Calculated results with some random noise added

wurtzite AlN [P63mc], S on N's site next to Si on Al's site | approximate hybrid DFT (HSE06) | binding energy (positive if they attract) (Fermi level at the valence band's top): -0.47 eV
zincblende indium monophosphide [F-43m], defect pair of P-site O and In-site Be | approximate hybrid DFT (HSE06) | binding energy (positive if they attract) (Be_In(-1) + O_P(+1) → Be_In–O_P(0)): 1 eV
alpha-quartz SiO2 [P3221], Ga on Si's site next to P on Si's site | approximate hybrid DFT (HSE06) | binding energy (positive if they attract) (Fermi level at mid-gap): 1.71 eV
C (carbon) [Fd-3m], Ge-vacancy complex | approximate hybrid DFT (HSE06) | binding energy (positive if they attract) (Ge_C(0) + v_C(+1) → Ge_C–v_C(+1)): 5.85 eV
alpha-aluminum(III) oxide, defect pair of Al-site Zr and Al-site Zn | approximate hybrid DFT (HSE06) | binding energy (positive if they attract) (Zn_Al(-1) + Zr_Al(0) → Zn_Al–Zr_Al(-1)): 0.37 eV
monoclinic zirconium(IV) oxide, defect pair of F in an interstitial position and Zr-site Ca | approximate hybrid DFT (HSE06) (remark: Ca_Zr–F_i(-1) can rearrange into a lower defect; the host may rearrange around Ca_Zr–F_i(-1); Ca_Zr–F_i can rearrange into a lower defect; the host may rearrange around Ca_Zr(0); F_i can rearrange into a lower defect) | binding energy (positive if they attract) (Ca_Zr(0) + F_i(-1) → Ca_Zr–F_i(-1)): 1.79 eV
2H-tungsten(IV) selenide, tungsten–selenium divacancy | approximate hybrid DFT (HSE06) (remark: v_Se–v_W(-3) may not be converged) | binding energy (positive if they attract) (v_Se(-1) + v_W(-2) → v_Se–v_W(-3)): 1.14 eV
MgO [Fm-3m], F on O's site next to N on O's site | approximate hybrid DFT (HSE06) | binding energy (positive if they attract) (between neutral defects): 4.68 eV
baddeleyite-type hafnium(IV) oxide, defect pair of Hf-site Ca and Hf-site Al | approximate hybrid DFT (HSE06) | binding energy (positive if they attract) (Al_Hf(-1) + Ca_Hf(-2) → Al_Hf–Ca_Hf(-3)): 0.48 eV
rutile TiO2 [P42/mnm], Al on Ti's site next to Mg on Ti's site | approximate hybrid DFT (HSE06) (remark: sensitive to the host's soft mode) | binding energy (positive if they attract) (Al_Ti(-1) + Mg_Ti(-2) → Al_Ti–Mg_Ti(-3)): 0.02 eV
romarchite (tin(II) oxide), defect pair of Sn-site Y and O-site N | approximate hybrid DFT (HSE06) (remark: N_O–Y_Sn(0) has rearranged away from the named sites) | binding energy (positive if they attract) (N_O(-1) + Y_Sn(+1) → N_O–Y_Sn(0)): 0.12 eV
wurtzite zinc monoxide, defect pair of Zn-site Li and Zn-site Li | approximate hybrid DFT (HSE06) (remark: a level of Li_Zn(0) may be missing; Li_Zn probably holds its hole too weakly here) | binding energy (positive if they attract) (Li_Zn(-1) + Li_Zn(0) → Li_Zn–Li_Zn(-1)): 0.16 eV